## C13H15NO4Se in P21
ML-HSE results
predicted band-gap energy: 4.5 eV

## NbNiMoO6 in C2/c
ML-HSE results
predicted band-gap energy: 1.7 eV

## Ca4Ta2O9 in C2
ML-HSE results
predicted band-gap energy: 5.9 eV

## Sc2Ta3InRu2Rh2 in Immm
ML-HSE results
predicted band-gap energy: 0.0 eV

## LiVZrO4 in Cmcm
ML-HSE results
predicted band-gap energy: 2.9 eV

## WAlN2S in P-3m1
ML-HSE results
predicted band-gap energy: 0.9 eV

## LiCaCoF6 in C2/c
ML-HSE results
predicted band-gap energy: 4.1 eV

## Cs2Ca3H18C27Br10 in C2
ML-HSE results
predicted band-gap energy: 2.1 eV

## HfCa(CO3)2 in R-3
ML-DD-r2SCANH with spin-orbit coupling results
predicted band-gap energy: 8.1 eV

## CsMg2I5 in Immm
ML-HSE results
predicted band-gap energy: 3.7 eV

## NaCuInAlTe4 in C2/c
ML-HSE results
predicted band-gap energy: 1.6 eV

## Sr2CaCdSn4O12 in R3
ML-HSE results
predicted band-gap energy: 3.6 eV

## YSn4Nb3O13 in P1
ML-HSE results
predicted band-gap energy: 2.1 eV

## LiCu4Cd6Ga5S16 in P2
an ML model of an optimally tuned hybrid with spin-orbit coupling results
predicted band-gap energy: 2.2 eV

## Mn3Ni7Ge2 in I4/mmm
ML-HSE results
predicted band-gap energy: 0.0 eV

## SrZn4As2 in Cmmm
ML-HSE results
predicted band-gap energy: 0.0 eV